# Values estimated by a neural network for real and hypothetical materials (not simulated directly)

compound & symmetry & method & estimated energy band gap [eV] \\
\hline
CsCuHfSe$_3$ & P2$_1$/m & ML-r2SCAN+rVV10 & 0.57 \\
Y2Fe3Au3 & P-4m2 & ML-r²SCAN & 0.00 \\
Li$_5$Ta$_2$Nb$_3$O$_{10}$F$_{10}$ & I4/m & ML-r²SCAN & 3.63 \\
PdZr$_{15}$S$_{32}$ & R3m & ML-r²SCAN & 0.27 \\
Ba$_8$As$_5$H & I$\bar{4}$ & ML-r2SCAN+rVV10 & 1.40 \\
ZrHfPdGa & R3m & ML-r²SCAN & 0.00 \\
Sc$_3$CoRu$_2$ & Cmmm & ML-r²SCAN & 0.00 \\
ScNiIrSn & C2/m & ML-r²SCAN & 0.00 \\
ZnSb$_2$S$_2$N$_2$O$_{13}$ & P2$_1$/c & ML-r2SCAN+U+rVV10 & 3.55 \\
Sr$_4$Ca$_6$Ag$_2$Sn$_8$Pd & C2/m & ML-r²SCAN & 0.00 \\
BiZrSe2 & P-6m2 & ML-r²SCAN & 0.00 \\
Ba$_4$MnP$_4$ & P4$_2$/nmc & ML-r2SCAN+rVV10 & 0.00 \\
Ca6Mn4V3Si2O20 & P-1 & ML-r2SCAN+U & 0.78 \\
NaTlSn$_2$Br$_3$Cl$_3$ & R3 & ML-r2SCAN+rVV10 & 3.15 \\
TiTaCo2Ir2Zn2 & P-4m2 & ML-r²SCAN & 0.00 \\
Cs3AcAs2O6 & P-3m1 & ML-r²SCAN & 3.87 \\